To the reader: each result here is what a machine-learned model estimates the named functional would give, not a calculation or measurement. Some random noise has been added.

Property: pair dissociation energy (energy needed to split the neutral pair into isolated neutral defects); system: a complex of a single Sb atom replacing N and an interstitial S atom at nearest-neighbour separation in wurtzite AlN; ML-HSE06 value: 1.6 eV.
The ML-HSE06 number for the complex binding energy (sum of the two neutral formation energies minus that of the neutral pair) of SnO2 (P42/mnm) in which a vacancy on the Sn sublattice has captured an interstitial B atom is about 7.4 eV.
With the ML-HSE06 functional, the binding energy (energy released when two neutral defects form a neutral pair) for Pt on the Be sublattice and the Be monovacancy side by side in wurtzite BeO works out to 8.4 eV.
Within ML-HSE06, the binding energy (energy released when two neutral defects form a neutral pair) for a pair of adjacent defects in bixbyite Sc2O3 comprising the Ta interstitial and one Mn atom in place of a host Sc atom comes to 3.8 eV.
Result for an added C atom on top of the layer as a nearest neighbour of the Fe adatom in monolayer MoSe2, ML-HSE06 level, pairing energy (isolated neutral defects minus neutral pair, positive if bound): about 1.45 eV.
The ML-HSE06 prediction for the binding energy (neutral pair relative to its separate neutral parts, positive if bound) of polar orthorhombic HfO2 with an interstitial W atom sitting right next to a single W interstitial is about 1.1 eV.
In ML-HSE06, the binding energy (cost of moving the two defects far apart, all species neutral) associated with the nearest-neighbour configuration of the Ag_i defect and substitutional W on the Zn site in zinc-blende ZnS is 0.53 eV.
When the nearest-neighbour configuration of substitutional Mg on the Ge site and an extra Co atom between lattice sites in GeO2 (P3121) (remark: all defects neutral) is treated with ML-HSE06, the binding energy is about 6.8 eV.
The neutral-state binding energy obtained with ML-HSE06 for a complex of a single Ge atom replacing Hf and the Na interstitial at nearest-neighbour separation in Hf0.5Zr0.5O2 in hafnia's polar orthorhombic form, with Hf and Zr in alternate (001) planes is 1.5 eV.
